For comparison, CeEu2Ge2 has an ML-estimated melting point T_m of 1402 kelvin.
For comparison, Gd2Pt17 has an ML-estimated melting point T_m of 2228 kelvin.
For comparison, HfPd2 has an ML-estimated melting point T_m of 2045 kelvin.
For comparison, CoGeAs6C9O27 has an ML-estimated melting point T_m of 788 kelvin.
For comparison, K9Eu3VF23 has an ML-estimated melting point T_m of 1427 kelvin.